Source of all values: a machine-learned model estimating the named method's output, not calculations or measurements. Some random noise has been added.

The estimated HSE06 number for the neutral binding energy (referenced to the two isolated neutral defects, positive if pairing is favoured) of the C-on-O substitution adjacent to Pd on the Hf sublattice in HfZrO4 (Pc) is 2.9 eV.
Here the binding energy (drop in energy from two distant neutral defects to one neutral pair) for the nearest-neighbour configuration of one Cu atom in place of a host Ge atom and a single O vacancy in quartz-type GeO2 is given by estimated HSE06 as about 4.1 eV.
Question: For Pd(001) in contact with YTaO4(010) (M′-fergusonite structure) across an interface containing B at 0.36 monolayer coverage (remark: this method failed a lab check: a work of adhesion's change between two substrates), what is the relaxed work of separation in estimated r2SCAN+rVV10? Answer: 0.97 J/m².
Modelling a single Cl interstitial placed at the amorphous HfO1.22N0.52-on-SiGe(001) interface (remark: an idealized interface; a learned potential made the glass) with estimated r2SCAN, one finds that the dopant segregation energy is about -1.1 eV.
Method: estimated r2SCAN; property: segregation energy (best interface site versus semiconductor bulk, negative values favour pile-up); structure: a single Sc interstitial at the interface of Si(110) with an overlayer of HfGe (remark: an idealized interface); value: -2.87 eV.
With the estimated r2SCAN functional, the segregation energy per dopant atom for an interstitial C atom placed at the Ni3Sb-on-Si(001) interface (remark: an idealized interface) works out to about -2.19 eV.
We consider an interface holding Cl at 8.0 atoms per nm² between Cu(001) and wurtzite-type ZnO(10-10) (remark: this method failed a lab check: a work of adhesion's change between two substrates), for which the estimated r2SCAN+rVV10 relaxed work of adhesion is 0.37 J/m².
The estimated r2SCAN minimum segregation energy (interface minus semiconductor interior, at the most favourable site) for B at an interstitial site at the interface between HfRu (relaxed from COD 1538250) and Si(110) (remark: an idealized interface) is -3.5 eV.
For reference, the estimated r2SCAN+rVV10 work of separation for the interface between Pd(111) and baddeleyite-type HfO2(111) containing 3.1e14 Cr atoms per square centimetre (remark: this method failed a lab check: a work of adhesion's change between two substrates) is about 1.5 J/m2.
For a system consisting of a complex of one vacancy and two C and one As on adjoining lattice sites in germanium, the estimated HSE06 total neutral-cluster binding energy is 2.0 eV.
The entry for an extra vanadium atom between lattice sites at the boundary between Si(001) and a film of amorphous Ta0.9Nb0.1O2.5 (remark: an idealized interface; a learned potential made the glass) records the estimated r2SCAN dopant segregation energy (positive if the dopant prefers the semiconductor interior to every interface site) as 0.0 eV.
If you need the neutral-state binding energy for a complex of substitutional Na on the Ge site and one C atom in an interstitial position at nearest-neighbour separation in SiGe, estimated HSE06 gives about 3.32 eV.
For an interface between Pt3Si (cementite type) and Ge(001) containing substitutional Bi on the Ge site (remark: an idealized interface), the solute segregation energy (energy with the dopant at its preferred interface site less that with it in the semiconductor) expected from estimated r2SCAN is -2.0 eV.
Estimated HSE06 binding energy for the Na interstitial next to the O monovacancy in bixbyite In2O3 (remark: all defects neutral): -0.2 eV.
The short answer is that the estimated r2SCAN relaxed adhesion energy (work per area to split the interface, minimized over which surface keeps the impurity) for Ta(110) on Al2O3(11-20) (corundum structure) with 8.4e14 atoms/cm² of H trapped beneath the film (remark: not checked against measurements) is 1.04 J/m2.
Turning to the O monovacancy paired with the Sr-on-Si substitution at nearest-neighbour distance in SiO2 (P3221), the estimated HSE06 complex binding energy (sum of the two neutral formation energies minus that of the neutral pair) amounts to about 7.0 eV.
Entry for substitutional Ge at the interface that Si(001) forms with amorphous Sc0.8Y0.2O1.5 (remark: an idealized interface; a learned potential made the glass): estimated r2SCAN best-site segregation energy = -0.1 eV.
